A fitted model's guesses for materials that may not exist (not simulated directly):

Crystal	Symmetry	Method	Estimated band-gap energy [eV]
Ni10Ge3O16	R-3m, #166	ML-r2SCAN+U	2.9
Zn3CdSi4N8	P21/m	ML-r²SCAN	2.7